Values estimated by a neural network for materials that may not exist.

formula, theory, remark, mass density [g/cc]
a-La2O3-MgO (molar ratio 75.4:24.6), ML-r2SCAN+rVV10, a learned potential made the glass, 5.97
a-Te69Sb23As8, ML-r2SCAN+rVV10, a learned potential made the glass, 5.81
Cu73P14W13 metallic glass, ML-r²SCAN, a learned potential made the glass, 9.85
a-In2O3-Al2O3-SnO2 (molar ratio 70:11.8:18.2), ML-r2SCAN+rVV10, a learned potential made the glass, 6.48
"a-SiO2–B2O3–P2O5 (72.6 mol% SiO2, 22.3 mol% B2O3, 5.1 mol% P2O5)", ML-r2SCAN+rVV10, a learned potential made the glass, 2.11
amorphous W35Mg58N7, ML-r²SCAN, a learned potential made the glass, 6.82
"a-Ga2O3–ZnO–HfO2 (42.9 mol% Ga2O3, 35.7 mol% ZnO, 21.4 mol% HfO2)", ML-r2SCAN+rVV10, a learned potential made the glass, 6.07
a-Se40Te31Ge24Ag5, ML-r2SCAN+rVV10, a learned potential made the glass, 5.05
"a-Al2O3–P2O5 (69 mol% Al2O3, 31 mol% P2O5)", ML-r2SCAN+rVV10, a learned potential made the glass, 2.81
a-As46Se29Te25, ML-r2SCAN+rVV10, a learned potential made the glass, 4.88
amorphous Ge36Sb30In27Si7 oxide, ML-r2SCAN+rVV10, a learned potential made the glass, 5.31
amorphous Ni76B24, ML-r²SCAN, a learned potential made the glass, 8.33
"a-ZrO2–SnO2–ZnO–Ga2O3 (36.9 mol% ZrO2, 33.8 mol% SnO2, 26.7 mol% ZnO, 2.6 mol% Ga2O3)", ML-r2SCAN+rVV10, a learned potential made the glass, 5.89
a-Y0.56Sr0.44O1.11N0.11, ML-r2SCAN+rVV10, a learned potential made the glass, 4.75
"a-SnO2–Ta2O5–Al2O3 (74.2 mol% SnO2, 13.8 mol% Ta2O5, 11.9 mol% Al2O3)", ML-r2SCAN+rVV10, a learned potential made the glass, 6.49
Ta64Ni36 metallic glass, ML-r²SCAN, a learned potential made the glass, 14.76
a-ZrO2-Ta2O5-In2O3 (molar ratio 88.9:6.1:5), ML-r2SCAN+rVV10, a learned potential made the glass, 5.98
a-Si0.6Y0.32Al0.08O1.35N0.3, ML-r2SCAN+rVV10, a learned potential made the glass, 3.55
a-Se37Ga32Ge31, ML-r2SCAN+rVV10, a learned potential made the glass, 5.00
"a-SiO2–B2O3–Al2O3 (67.5 mol% SiO2, 21.2 mol% B2O3, 11.3 mol% Al2O3)", ML-r2SCAN+rVV10, a learned potential made the glass, 2.16
a-S41Te23Sb18Ge18, ML-r2SCAN+rVV10, a learned potential made the glass, 4.25
a-HfO2-SiO2-ZrO2 (molar ratio 71:22:7), ML-r2SCAN+rVV10, a learned potential made the glass, 7.58
a-Se68As26S6, ML-r2SCAN+rVV10, a learned potential made the glass, 4.22
a-Zr55N33W12, ML-r²SCAN, a learned potential made the glass, 7.90